Wherever a method is named below, the value is a machine-learned estimate of what it would give, not a calculation or measurement. Some random noise has been added.

With the ML-predicted DFT (r2SCAN) functional, the segregation energy per atom (most stable interface position minus a position inside the semiconductor) for an interstitial ruthenium atom at the interface that Si(110) forms with Mo$_{3}$Ge (A15) (remark: an idealized interface) works out to about -2.4 eV.
ML-predicted DFT (r2SCAN) segregation energy for the beryllium-on-Si substitution where TaIr$_{3}$ meets Si(001) (remark: an idealized interface): -2.3 eV.
Question: For substitutional indium on the Si site at the Gd$_{5}$Si$_{3}$ (relaxed from COD 1533596)/Si(111) interface (remark: an idealized interface), what is the solute segregation energy (energy with the dopant at its preferred interface site less that with it in the semiconductor) in ML-predicted DFT (r2SCAN)? Answer: about -1.38 eV.
In ML-predicted DFT (r2SCAN), the segregation energy (negative when the best interface site is more stable than a site inside the semiconductor) associated with the MoNi$_{3}$/Si(110) interface with the O_i defect (remark: an idealized interface) is about -0.7 eV.
For the Ti$_{3}$Cu$_{4}$ (relaxed from COD 1525233)/Si(001) heterointerface hosting silver at an interstitial site (remark: an idealized interface), the ML-predicted DFT (r2SCAN) segregation energy (dopant energy at the best interface site minus that inside the semiconductor) is -2.1 eV.
Our ML-predicted DFT (r2SCAN) estimate of the segregation energy for the Ru/Ge(110) interface with the N_i defect (remark: an idealized interface) is -1.7 eV.
Turning to the magnesium-on-Si substitution located at the Si(001)/Nb$_{3}$Sn boundary (remark: an idealized interface), the ML-predicted DFT (r2SCAN) interface segregation energy (referenced to the dopant inside the semiconductor, negative if the best interface site attracts it) amounts to about -2.7 eV.
